Estimates, from a fitted model

For each compound: ML-estimated lattice constant c [Å]; ML-estimated heat of formation [eV atom⁻¹]; ML-estimated fusion temperature [kelvins]; ML-estimated nanoindentation hardness [GPa]; ML-estimated volume per atom [Å^3]
I4/m FeMnO6Sr2: 7.69 -2.4 1802 9.3 11.52
R-3c Ba3FeRhO6: 11.59 -2.3 1726 6.4 15.31
I4/mmm CeNi2P2: 8.95 -1.0 1787 5.7 14.93
P6/mmm BiCu5: 5.54 0.05 1045 3.64 14.43
R-3m AgSc0.25La0.75O2: 20.53 -2.4 1819 4.40 17.27
P-6 AgPrF4: 6.82 -3.3 1160 1.99 14.59
I4/mmm As4Fe2OSr2Ti2: 16.70 -1.2 1632 5.2 18.83
P6_3 GaMgNd3Se7: 6.37 -1.8 1464 4.08 25.0
I4/mcm Al2Re: 8.97 -0.39 2046 10.1 14.45
P41 Ce2Ge2O7: 8.45 -2.9 1850 7.5 13.68
P-31c Be2CaFKO6Tl2: 13.36 -2.1 1334 4.50 13.03
P4/mmm Ga2Pd: 3.953 -0.52 945 3.49 16.79
P-62m FeMnP0.3Si0.7: 5.03 -0.43 1514 8.9 11.74
P4/nmm RbNaO: 6.83 -1.3 955 1.45 18.80
P63/mcm Na3Ti2CoO7: 10.78 -2.5 1444 4.93 11.04
P4/nmm Ce0.9Pt0.1Au1.11Sb2: 11.65 -0.72 1350 2.58 24.9